This document contains no calculations or measurements, only machine-learned estimates of what each named method would give. Some random noise has been added.

As for a single Hf interstitial added to a complex of one vacancy and one Mg on adjoining lattice sites in α-Ge, the interstitial trapping energy (energy before capture minus energy after, neutral charge states throughout) with surrogate DFT-HSE06 comes out at 2.5 eV.
At the surrogate DFT-HSE06 level, the overall cluster binding energy (all species neutral, positive when more stable than the fully separated parts) for a monovacancy with one As and three Be substituted in its first shell in α-Ge is 3.3 eV.
For a pair made of substitutional Zn on the Ge site and Zr in an interstitial position in zinc-blende SiGe (chemically ordered alloy), the surrogate DFT-HSE06 association energy (positive = bound) for neutral pair from neutral constituents is 2.4 eV.
With exchange and correlation described by surrogate DFT-HSE06, the binding energy of the added interstitial for interstitial Hf attached to a single P4V defect in diamond cubic Si (Fd-3m, no. 227) (remark: all defects neutral) is 2.34 eV.
